Estimates, from a fitted model

ML-estimated elastic constant C11 [GPa]:
TaBi is 143
CaTi5 is 115
Sb0.57Mn0.43 (Fm-3m, no. 225) is 76
MgNi is 125
NaEuO2 (I41/amd, no. 141) is 175
Cd0.34Mg0.66CO3 is 228
Cr1.7Ga0.3O3 is 348
H1.96C0.04 is 1.75
Y0.3Gd0.7O1.4Cl0.2 is 192
F2 is 6.3
WNbGa is 353
V0.05Nb0.95 is 243
Sr0.75Au0.25 is 32.6
TaTlTi3O9 is 218
Fe0.15Ni0.85 is 248
NiFe2Ge2 is 244
SrAs2O6 is 273
SiZn2 is 135
Lu3Ni2O6 is 289
Ta0.99Re0.01 is 269
Mo0.3Re0.7 is 515
Hf0.7Y0.3O1.909 is 327
Ir0.97Te1.25F0.75 is 157
Mn2.85Ru0.15Ge is 152
Zn0.6Ni0.4 (Fm-3m, no. 225) is 180
Ca0.06Dy0.94 is 64
SrBrI is 43.9
Fe3Al2(GeO4)3 is 285
Cs9Zn2Cl13 is 27.1
TaPt2Ni is 358
La1.91Sr0.09CuO4 is 253
TiFe3 is 200